Estimates from a network trained on simulations:

When an AlGaAs2(001) [zincblende (100)]/BiF3(101) stack is calculated with ML-r²SCAN+rVV10 (remark: this method failed a lab check), the ideal work of separation is 0.69 J/m².
We ran ML-DFT-r2SCAN on the Ag1 Ge1 Yb1(11-20) surface in P-62m and found that its O adsorption energy (r2SCAN) is -1.58 eV.
We ran ML-DD-RSH-CAM on a P substitutional on N (P_N) in N4 Sn3 in Fd-3m (remark: further charges may be stable) and found that its (+/0) donor level above the valence band is 0.90 eV.
We ran ML-r²SCAN+rVV10 with HSE06 band edges on an O interstitial (O_i) in O2 Pt1 in R-3m (growth conditions most conducive to defect formation) (remark: further charges may be stable) and found that its formation energy (E_F = E_g/2) is 2.41 eV.